Surrogate-model predictions

cubic Y2O3 (Ia-3), first-neighbour pair formed by Hf at a site normally held by Y and the C_O substitutional defect | surrogate HSE06 | binding energy evaluated at mid-gap 0.23 eV
hexagonal GaN, complex of Be at an interstitial site and a vacancy on the Ga sublattice at nearest-neighbour separation | ML-predicted HSE06 | binding energy in the neutral charge state 7.86 eV
4H-SiC, silver in place of one silicon atom paired with titanium replacing a silicon atom | ML-estimated HSE06 (remark: shallow levels aren't counted) | ε(+1/0) above the valence band maximum 0.13 eV
rutile SnO2, Li_Sn-V_O complex | ML-predicted HSE06 | binding energy (positive if they attract) (between neutral defects) 5.48 eV
anatase TiO2, Nb_Ti substitutional defect as a nearest neighbour of Mn on the Ti sublattice | surrogate HSE06 | binding energy (attraction positive) for Mn_Ti(+2) + Nb_Ti(+1) → Mn_Ti–Nb_Ti(+3) -0.15 eV
monoclinic HfO2, N on O's site next to a vacancy of Hf | estimated HSE06 (remark: shallow levels aren't counted) | location of ε(+3/+1) above the valence band edge 1.93 eV
YOF (R-3m), Te(i)^+2, rhombohedral | ML-estimated r2SCAN | activation energy for migration 1.79 eV
β-Ga2O3, Ag on Ga's site next to Sc on Ga's site | ML-estimated HSE06 | binding energy for E_F pinned at the conduction band's bottom 0.09 eV